{"formula": "Ta0.35Nb0.29As0.27S0.09 glass", "xc": "ML-r2SCAN+rVV10", "remark": "a learned potential made the glass", "density [g/cm³]": 10.47}
{"formula": "C14H10O4Sn", "sg": "P-1", "xc": "ML-r2SCAN+rVV10", "hole mass [m_e]": 6.7}
{"formula": "amorphous Sm0.6Y0.4O0.91N0.39 on Ga2AsSb", "xc": "ML-r2SCAN with hybrid band edges", "remark": "a learned potential made the glass; this method failed a lab check; 4f levels left out", "electron barrier [eV]": 1.54}
{"formula": "BaMg4S5(11-20) slab", "sg": "R3m", "case": "from the bulk band edges", "xc": "ML-HSE06", "ionization energy [eV]": 5.31}
{"formula": "Hf3Zr3TlBiB10(102) slab", "sg": "P-42m", "xc": "ML-RPBE", "adsorption energy of C by RPBE [eV]": 1.89}
{"formula": "BaAu2CrS4", "sg": "I222", "xc": "ML-r²SCAN", "hole mass [m_e]": 0.75}
{"formula": "Lu3Rh on amorphous HfO2", "xc": "ML-r²SCAN", "remark": "a learned potential made the glass", "unrelaxed work of separation [J/m²]": 3.68}
{"formula": "In0.58Si0.23Zr0.19O1.71 glass", "xc": "ML-r2SCAN+rVV10", "remark": "a learned potential made the glass", "density [g/cm³]": 5.56}
{"formula": "Fm-3m NaBr(100)/I-42d SiO2(001) interface", "xc": "ML-r2SCAN+rVV10 with HSE06 band edges", "valence offset (film less substrate) [eV]": 2.48}
{"formula": "Ca6Ni5S15", "sg": "P21", "case": "at 300 K", "xc": "ML-r2SCAN+U", "isotopically pure lattice thermal conductivity [W/(m K)]": 1.20}
{"formula": "YCuOS", "sg": "Pmmn", "xc": "ML-r²SCAN", "hole mass [m_e]": 1.25}
{"formula": "CsScMo2O8", "sg": "P2/c", "xc": "ML-r²SCAN", "static permittivity": 11.2}